None of the values below was calculated or measured; each is a machine-learned estimate of what the named method would yield. Some random noise has been added.

The predicted binding energy of the complex (energy released on pairing) for neutral pair from neutral constituents for the Cl–Zn complex (Cl_{O}–Znᵢ) in cassiterite (SnO₂), using surrogate HSE, is about -0.2 eV.
The entry for a H substitutional on C complexed with a S substitutional on C in 4H-SiC records the surrogate HSE pairing energy (positive means attraction) for neutral pair from neutral constituents as 3.26 eV.
Method: surrogate HSE; property: association energy (energy cost of separating the pair) for neutral defects; structure: a vacancy of W next to interstitial Mn in 2H-WSe2 (P63/mmc); value: 4.0 eV.
In the case of the vacancy–Zn complex (V_{Hf}–Zn_{i}) in HZO (Pc, ordered alloy structure), the binding energy (positive if they attract) (between neutral defects) from surrogate HSE is 9.4 eV.
As for As on Se's site next to interstitial N in 2H-WSe2 (P63/mmc), the binding energy (positive if they attract) (between neutral defects) with surrogate HSE comes out at 0.0 eV.
What does surrogate HSE give for the association energy for neutral defects (isolated defects minus complex) of Y on Ti's site next to interstitial F in anatase TiO2 (I41/amd)? about 0.8 eV.
Result for a substitutional F impurity at the As site adjacent to a Ga-site vacancy (F$_{\mathrm{As}}$–V$_{\mathrm{Ga}}$) in CuAu-type InGaAs$_{2}$ (an ordered alloy), surrogate HSE level, pair binding energy for neutral pair from neutral constituents (> 0 is attractive): about 2.32 eV.
Estimated pairing energy (neutral pair from neutral constituents, positive = bound) for a H–O defect pair (H(i)–O(S)) in 2H-WS2 (surrogate HSE): 0.8 eV.
With the surrogate HSE functional, the pair binding energy (neutral pair from neutral constituents, isolated defects minus complex) for copper at an interstitial site adjacent to substitutional magnesium on the gallium site in alpha-gallium(III) nitride works out to 3.2 eV.
The surrogate HSE complex binding energy (neutral defects, positive means attraction) for a complex of the Si vacancy and a Li dopant on a Si site in 4H-carborundum is 2.9 eV.
For Bi on O's site next to Cd on Hf's site in HfO2 (Pca21), we find the surrogate HSE binding energy (positive if they attract) (between neutral defects) to be 3.8 eV.
Question: For a V_O-Mo_i pair in beta-gallium sesquioxide, what is the binding energy for neutral pair from neutral constituents (positive if bound) in surrogate HSE? Answer: 2.61 eV.
The table lists the surrogate HSE pair binding energy for neutral pair from neutral constituents (energy released on pairing) for a complex of Pt at an interstitial site and C at an interstitial site in zircon (ZrSiO₄) as about 4.52 eV.
If surrogate HSE is used for a single Ta adatom and an extra Co atom on the monolayer side by side in 1L MoS2 (remark: all defects neutral), the resulting defect-defect binding energy is 0.2 eV.
For the Cl–Hf complex (Cl_O–Hf_Si) in zircon (ZrSiO4), we find the surrogate HSE binding energy (positive if they attract) (between neutral defects) to be 1.8 eV.
For a system consisting of C on O's site next to interstitial Ru in anatase TiO2 (I41/amd), the surrogate HSE binding energy (positive if they attract) (between neutral defects) is 4.4 eV.
For the binding energy for neutral defects (positive = bound) of a hafnium–scandium defect pair (Hf$_{i}$–Sc$_{i}$) in h-BN (P6$_{3}$/mmc), surrogate HSE yields 2.43 eV.
At the surrogate HSE level, the binding energy (positive if they attract) (between neutral defects) for an interstitial sulfur atom adjacent to a silver dopant on a beryllium site in bromellite (BeO) is about 2.6 eV.
